Output of a DFT surrogate (not simulated directly):

ML-r2SCAN+rVV10 gives amorphous Ti61Ba27Co12 oxide (remark: a learned potential made the glass) a modulus of elasticity in tension of 79 GPa. an ML model of a learned potential gives amorphous Si$_{0.47}$Ta$_{0.38}$Al$_{0.15}$O$_{x}$N$_{y}$ (N/(N+O) = 0.35) a mass density of 4.9 g/cc. ML-r2SCAN+rVV10 gives an Au (111) contact to single-layer PdS$_{2}$ an unrelaxed W$_{sep}$ of 0.7 J/m². ML-DFT-r2SCAN predicts that Au$_{3}$CsCu$_{2}$ [P6/mmm] has a plasma energy of 5.1 eV. ML-r2SCAN+rVV10 predicts that the (100) surface of CuCrHfS4 [Cm] has an ionization potential of 5.5 eV. ML-DFT-r2SCAN gives the (10-10) surface plane of ScH$_{2}$ (scandium dihydride) [P6$_{3}$mc] a workfunction of 2.6 eV. ML-r2SCAN+rVV10 predicts that RbClO$_{4}$ (rubidium perchlorate) [P-3m1] has a predicted band gap E$_{g}$ of 6.6 eV. ML-r2SCAN+rVV10 gives Al(111) on SrO-ended SrTiO3(001) (cubic perovskite structure) (remark: this method failed a lab check) a separation work of 0.9 J/m². ML-r2SCAN+rVV10 predicts that BiLiSeSr$_{2}$ [P6$_{3}$/mmc] has an average LTC at room temperature excluding isotope scattering, from r2SCAN Boltzmann transport calculations of 2.6 W m⁻¹ K⁻¹. ML-DFT-HSE06 predicts that Cl$_{4}$H$_{11}$N$_{3}$O$_{6}$Si$_{10}$ [C2] has a predicted band gap E$_{g}$ of 5.2 eV. ML-DFT-r2SCAN gives PdIn/diamond (111) an interface energy E$_{int}$ of 4.1 J/m². ML-r2SCAN+rVV10 gives Rb2Zr2InBr8Cl3 [P2] a hole effective mass m$_{h}$* of 2.7 m_0. ML-r2SCANh gives Li$_{6}$Nb$_{2}$O$_{8}$Si [P-1] an electronic contribution to the dielectric constant of 4.7. ML-r2SCAN+rVV10 with HSE06 band edges gives a Mg$_{2}$Si (111) [Fm-3m]/BaSnO$_{3}$ (100) [Pm-3m] heterostructure a band offset VBM(Mg$_{2}$Si) − VBM(BaSnO$_{3}$) of 3.1 eV. ML-DFT-r2SCAN gives Ca$_{3}$Cu$_{6}$Pd$_{2}$Pt$_{4}$ [R32] an intrinsic resistivity at 300 K of 18 μΩ·cm. ML-DFT-r2SCAN predicts that Ga$_{2}$S$_{2}$Te [Cc] (300 K) has a phonon thermal conductivity of the isotopically pure crystal of 5 W m⁻¹ K⁻¹.